Rough figures, taken from calculations and perturbed at random

Within approximate HSE06, the nearest-neighbour configuration of a single Ti atom replacing Al and C occupying one N site in wurtzite AlN [P63mc] is found to have a binding energy (positive if they attract) (C_N(0) + Ti_Al(+1) → C_N–Ti_Al(+1)) of -0.13 eV.

Within approximate HSE06, the La_Hf-Lu_Hf pair in monoclinic HfO2 [P21/c] (remark: the host may rearrange around La_Hf–Lu_Hf(+2); the host may rearrange around La_Hf(+1)) is found to have a binding energy (positive if they attract) (La_Hf(+1) + Lu_Hf(+1) → La_Hf–Lu_Hf(+2)) of 1.11 eV.